Fr4Sr3CaTi4 (P-42m, tetragonal), (001)-oriented surface by ML-r2SCAN+rVV10 => surface energy 0.16 J/m2
Al2V6CrGaSi2Ni12 (Pm-3), (110) surface by ML-r2SCAN => surface energy 2.35 J/m2
CuBeGaSe2S (C222, orthorhombic), (010)-oriented surface by ML-r2SCAN => surface energy 0.49 J/m2
Mg2FeH6 (Fm-3m, cubic), (211)-oriented surface by ML-r2SCAN => surface energy 0.88 J/m2
SrPtSn (P-62m), (10-10) surface by ML-r2SCAN+rVV10 => surface energy 1.02 J/m2
Bi4SiSe7 (P-3m1, trigonal), (10-13)-oriented surface by ML-r2SCAN+D4 => surface energy 0.37 J/m2
Na2Sc6Te9 (P-31m, trigonal), (11-22)-oriented surface by ML-r2SCAN => surface energy 0.38 J/m2
Ag4Au3Zn (Immm, orthorhombic), (011)-oriented surface by ML-r2SCAN+rVV10 => surface energy 1.23 J/m2
Y6Pt2Se3S (C2/m, monoclinic), (001)-oriented surface by ML-r2SCAN => surface energy 1.00 J/m2
CsPa3O8 (R-3m, rhombohedral), (10-11)-oriented surface by ML-r2SCAN+rVV10 => surface energy 0.89 J/m2
GaS (P2_1/c, monoclinic), (100)-oriented surface by ML-r2SCAN+rVV10 => surface energy 0.20 J/m2
Fe4Rh2Pd3 (P-3m1, trigonal), (0001)-oriented surface by ML-r2SCAN => surface energy 1.37 J/m2
Li3BiTe3 (R-3, rhombohedral), (11-20)-oriented surface by ML-r2SCAN+rVV10 => surface energy 0.36 J/m2
CaSrCu2Se4 (P4/mmm, tetragonal), (102)-oriented surface by ML-r2SCAN => surface energy 0.40 J/m2
Hf4Co7Ge (P-3m1, trigonal), (10-11)-oriented surface by ML-r2SCAN => surface energy 2.37 J/m2
CoNiAs (Pnma, orthorhombic), (100)-oriented surface by ML-PBEsol => surface energy 1.43 J/m2